Crystal & Functional & Remark & Energy of formation ΔE$_{f}$ [eV/atom] \\
\hline
Sn–In–Nb–S glass (57 at.% Sn, 14 at.% In, 10 at.% Nb and 19 at.% S) & ML-r2SCAN+rVV10 & a learned potential made the glass & -0.04 \\
glassy Fe–Co–B (82 at.% Fe, 9 at.% Co and 9 at.% B) & ML-r2SCAN & a learned potential made the glass & 0.08 \\
amorphous B32N47Si21 at 2.821 g/cm³ & ML-r2SCAN+rVV10 & a learned potential made the glass & -0.83 \\
Cr–Si–B glass (8 at.% Cr, 68 at.% Si and 24 at.% B) & ML-r2SCAN & a learned potential made the glass & 0.27 \\
Ti–Si–C glass (25 at.% Ti, 69 at.% Si and 6 at.% C, 2.512 g/cc) & ML-r2SCAN+rVV10 & a learned potential made the glass & 0.02 \\
tantalum indium oxide glass (In/(Ta+In) = 0.03) & ML-r2SCAN+rVV10 & a learned potential made the glass & -3.00 \\
Sn–Pb–Se glass (22 at.% Sn, 20 at.% Pb and 58 at.% Se) & ML-r2SCAN+rVV10 & a learned potential made the glass & -0.32 \\
amorphous Hf39Zr36La25 oxynitride with 26% N & ML-r2SCAN+rVV10 & a learned potential made the glass & -3.16 \\
SiPAlTaO$_{x}$ glass (Si:P:Al:Ta = 51:29:10:10) & ML-r2SCAN+rVV10 & a learned potential made the glass & -2.80 \\
As–Te glass (35 at.% As and 65 at.% Te) & ML-r2SCAN+rVV10 & a learned potential made the glass & 0.12 \\
Ga–Sb–Se glass (23 at.% Ga, 16 at.% Sb and 61 at.% Se) & ML-r2SCAN+rVV10 & a learned potential made the glass & -0.43 \\
La-Zr-O-N glass (cation ratio La:Zr = 70:30, N/(N+O) = 0.4) & ML-r2SCAN+rVV10 & a learned potential made the glass & -2.80 \\